Neural-network predictions for materials that may not exist:

[ML-DFT-HSE06] Hf1 N4 Sc4 (I4/m): estimated electronic band gap = 0.00 eV
[ML-r2SCAN+rVV10 with HSE06 band edges] Fdd2 Au2O3(100) on P63/mmc WS2(0001): E_v(Au₂O₃) - E_v(WS₂) = -1.22 eV
[ML-DFT-r2SCAN] Ni2 Pt8 Zn1 (C2/m): ω_p = 3.42 eV
[ML-DFT-HSE06] Sc3In3Si2Se2S11 (Pnma): high-frequency dielectric constant = 5.86
[ML-DFT-r2SCAN] stack with a mixed oxide of scandium (75%) and promethium (25%) between amorphous SiO₂ and amorphous HfO₂ (remark: a learned potential made the glass; this method failed a lab check; the HfO2 is largely crystalline): V_th shift = -0.244 V
[ML-HSE06 + SOC] In₀.₆₈₇₅Ga₀.₃₁₂₅As₀.₃₁₂₅P₀.₆₈₇₅/Si₀.₈₇₅Ge₀.₀₆₂₅Sn₀.₀₆₂₅ heterostructure grown on Si(001) (remark: this method failed a lab check): E_c(Si₀.₈₇₅Ge₀.₀₆₂₅Sn₀.₀₆₂₅) - E_c(In₀.₆₈₇₅Ga₀.₃₁₂₅As₀.₃₁₂₅P₀.₆₈₇₅) = -0.17 eV
[ML-DFT-r2SCAN] film of crystalline PdZn on a-Al₂O₃, interfacial oxygen 2 nm⁻² (remark: a learned potential made the glass; this method failed a lab check): effective work function = 5.25 eV
[ML-r2SCAN+U and HSE06] GdGaO3 (Pnma): high-frequency dielectric constant = 4.16
[ML-r2SCAN and PBEsol+U] ordered Cr₂Se₁.₅S₁.₅ (R3): high-frequency dielectric constant = 16.9
[ML-DFT-r2SCAN] amorphous Si₀.₆₉Ti₀.₃₁O₁.₇₉₇N₀.₁₃₅ (remark: a learned potential made the glass): estimated E_g including tail states = 2.68 eV
[ML-r2SCAN+rVV10] Sr₂RuC₁₈H₁₈Br₆ (P3̄): estimated electronic band gap = 1.22 eV
[ML-DFT-r2SCAN] Ba2La2Ga4Sn4Ir9Pd (P-4m2): estimated electronic band gap = 0.00 eV